Estimated by a model fitted to DFT

- zinc-blende GaSb, mobile interstitial Ta carrying total charge +2: ML-predicted r2SCAN migration enthalpy 1.61 eV